Within ML-r²SCAN+rVV10, RbMgAuSe2 in P21/c is found to have a conduction-band effective mass of 0.44 mₑ. Within ML-r²SCAN+rVV10 with HSE06 band edges, a film of TiCoSb(110) (F4̄3m) on PbBrF(001) (P4/nmm) is found to have a valence band step from PbBrF to TiCoSb of 2.38 eV. A neutral O vacancy (V_O) in BaEr₂NiO₅ in No. 71 (O-rich) was studied in ML-r²SCAN+U, where its ΔE_f equals 5.32 eV. Within ML-r²SCAN+rVV10, Ti(0001) (P6₃/mmc) with a V₃Sb(111) (Pm3̄n) overlayer (remark: this method failed a lab check) is found to have a work of separation of 4.38 J/m².